Surrogate-model predictions for known or invented materials.

With ML-r²SCAN, we obtain for a (111)-oriented Rb2PtH6 surface [No. 225] an estimated gap at face of 4.30 eV.

Calculations on a (10-11)-oriented BaPa2S6 surface [No. 162] with ML-r2SCAN+rVV10 yield an estimated gap at face of 1.80 eV.

Calculations on a (110)-oriented Rb2YNpSe4 surface [No. 10] with ML-r²SCAN yield an estimated gap at face of 0.97 eV.

With ML-r²SCAN, we obtain for a (100)-oriented Cd2Si2As3Sb surface [No. 5] an estimated gap at face of 0.64 eV.

Calculations on a (010)-oriented NaB4C2N3 surface [No. 15] with ML-r²SCAN yield an estimated gap at face of 1.78 eV.

With ML-r2SCAN+rVV10, we obtain for a (101)-oriented Mg2Cd2Te3Se surface [No. 5] an estimated gap at face of 1.95 eV.

Calculations on the (001) facet of calcium molybdate (CaMoO4) [No. 13] with ML-r²SCAN yield an estimated gap at face of 3.01 eV.

With ML-r²SCAN, we obtain for a (001)-oriented Sr2Fe2ZnO2S2 surface [No. 139] an estimated gap at face of 0.59 eV.

Calculations on a (001)-oriented Sr3Mg5VAg2Sb7 surface [No. 2] with ML-r²SCAN yield an estimated gap at face of 0.28 eV.

Calculations on the (112) surface of MnMoO4 [Cmcm] with ML-r2SCAN+U yield an estimated gap at face of 2.45 eV.

Calculations on the (11-1) facet of copper(II) perrhenate (CuRe2O8) [No. 12] with ML-r2SCAN+U+rVV10 yield an estimated gap at face of 1.13 eV.

Calculations on a (131)-oriented YInO4 surface [No. 65] with ML-r2SCAN+U yield an estimated gap at face of 1.93 eV.

Calculations on a (100)-oriented La(SeO3)Br surface [No. 62] with ML-r²SCAN yield an estimated gap at face of 4.40 eV.

With ML-r2SCAN+rVV10, we obtain for a (001)-oriented Tl5Te2I surface [No. 140] an estimated gap at face of 0.51 eV.

With ML-r²SCAN, we obtain for the (010) facet of zirconium silicate (ZrSiO4) [No. 13] an estimated gap at face of 4.41 eV.

With ML-r²SCAN, we obtain for a (101)-oriented Ca2ZrO4 surface [No. 139] an estimated gap at face of 3.51 eV.

Calculations on a (001)-oriented Sn3SiO8 surface [No. 71] with ML-r²SCAN yield an estimated gap at face of 1.63 eV.

With ML-r²SCAN, we obtain for a (010)-oriented CuTi(VO4)2 surface [No. 11] an estimated gap at face of 1.07 eV.

With ML-r2SCAN+U, we obtain for a (010)-oriented Cu2CdTe3O8Cl2 surface [No. 13] an estimated gap at face of 1.43 eV.

With ML-r2SCAN+U, we obtain for a (110)-oriented NaCoGe2O6 surface [No. 15] an estimated gap at face of 1.83 eV.

Calculations on a (001)-oriented ErIn2O4Cl surface [No. 123] with ML-r²SCAN (remark: 4f levels left out) yield an estimated gap at face of 2.41 eV.

Calculations on the (001) surface of FrLiI2 [P4/nmm] with ML-r2SCAN+rVV10 yield an estimated gap at face of 4.17 eV.

Calculations on the (11-1) surface of HfSi2O6 [C2/c] with ML-r²SCAN yield an estimated gap at face of 5.17 eV.

With ML-r²SCAN, we obtain for the (100) facet of holmium cobaltite (HoCoO3) [No. 62] (remark: 4f levels left out) an estimated gap at face of 1.00 eV.